Estimates, from a fitted model

# ML-estimated thermal conductivity [W/(m K)]; ML-estimated heat of formation [eV/atom]; ML-estimated bulk modulus [gigapascals]; ML-estimated shear modulus [GPa]; ML-estimated highest optical phonon frequency [cm^-1]
NbH₆NO₄ (I4̄2d, #122): 1.3 -1.3 29.4 17.1 3125
Nb₂Cr₆Se₉: 2.2 -0.79 71 30.9 289
Na₁.₉Li₀.₁O: 5.1 -1.5 52 31.0 379
Mg2Si0.65Sn0.35: 4.0 -0.25 49.9 42.5 273
Ho₁.₉₉Ni₀.₀₁O₃: 8 -3.9 152 67 603
W₃Ge₆.₈₉Al₀.₁₁: 13 0.00 179 126 286
Mg₀.₉₆Ca₀.₀₄Cl₂: 3.5 -2.2 25.2 13.1 355
STe₀.₇Se₀.₃Re (F4̄3m, #216): 6.8 -0.46 84 46.6 422